Co in dilute solid solution in Pd in Fm-3m, #225 was studied in ML-r²SCAN, where its E_sol relative to the pure solute element equals -0.13 eV.
Within ML-r²SCAN, the (001) facet of K2Sr2TeO6 in C2/m, #12 is found to have an IP of 2.76 eV.